A fitted model's guesses for materials that may not exist (not calculations):

amorphous Y87B6Ta7 by ML-r2SCAN (remark: a learned potential made the glass) → mass density (ρ) 5.00 g/cm³